Output of a DFT surrogate for known or invented materials

| Formula | Theory | Unrelaxed work of separation W_sep [J m⁻²] |
|---|---|---|
| MoSe₂ monolayer contacted by Ta₂Se | ML-r²SCAN+rVV10 | 0.35 |
| monolayer SnO on NiTe2 | ML-r²SCAN+rVV10 | 0.26 |
| phosphorene monolayer contacted by PdTe₂ | ML-r²SCAN+rVV10 | 0.33 |
| SnS₂ monolayer contacted by MoSi₂(110) | ML-r²SCAN+rVV10 | 2.64 |
| GaS monolayer contacted by PdTe₂ | ML-r²SCAN+rVV10 | 0.22 |
| GaS monolayer contacted by Al(100) | ML-r²SCAN+rVV10 | 0.27 |
| WSe₂ monolayer contacted by ZrSiS | ML-r²SCAN+rVV10 | 0.31 |
| BiOCl monolayer contacted by RhTe₂ | ML-r²SCAN+rVV10 | 0.23 |
| MoSSe monolayer (Se side down) contacted by TiTe₂ | ML-r²SCAN+rVV10 | 0.28 |
| monolayer MoTe2 on Ta2Se | ML-r²SCAN+rVV10 | 0.34 |
| Bi₂Te₃ monolayer contacted by RuO₂(110) | ML-r²SCAN+rVV10 | 0.57 |
| monolayer ZrS2 on Sn(100) | ML-r²SCAN+rVV10 | 0.47 |
| PtSe₂ monolayer contacted by Ru(101̄0) | ML-r²SCAN+rVV10 | 2.58 |
| arsenene monolayer contacted by Pt(100) | ML-r²SCAN+rVV10 | 2.29 |
| WSe₂ monolayer contacted by Sb(0001) | ML-r²SCAN+rVV10 | 0.26 |
| ZrNCl monolayer contacted by AuAl₂(111) | ML-r²SCAN+rVV10 | 0.36 |
| ZrNCl monolayer contacted by Ga(010) | ML-r²SCAN+rVV10 | 0.19 |
| BiOBr monolayer contacted by Tl(101̄0) | ML-r²SCAN+rVV10 | 0.31 |
| MoSSe monolayer (Se side down) contacted by Au(110) | ML-r²SCAN+rVV10 | 0.79 |
| GaS monolayer contacted by Ru(101̄0) | ML-r²SCAN+rVV10 | 1.39 |
| monolayer MoSSe (Se side down) on TiS2 | ML-r²SCAN+rVV10 | 0.30 |
| PbI₂ monolayer contacted by Os(101̄0) | ML-r²SCAN+rVV10 | 0.85 |
| monolayer PdS2 on ZrC(100) | ML-r²SCAN+rVV10 | 0.81 |
| WSe₂ monolayer contacted by VTe₂ | ML-r²SCAN+rVV10 | 0.29 |